ML-r2SCAN+rVV10 with HSE06 band edges gives ML MoSSe (S side down) supported on Ti(0001) (remark: this method failed a lab check) an electron barrier of 0.80 eV.
ML-r²SCAN gives tetragonal TiRu3Si2(101) [P4/mmm] a work function of 4.48 eV.
ML-r2SCAN on a learned potential's paths predicts that O diffusion via vacancies in orthorhombic Rb2K2OBr2 [C222] (ion charge: -2, path: the easiest) has a migration barrier of 1.06 eV.
ML-r²SCAN gives a film of crystalline Hf3YC4 on ZrO2, interfacial oxygen 7 nm⁻² (remark: a learned potential made the glass) a unrelaxed work of separation of 3.07 J/m².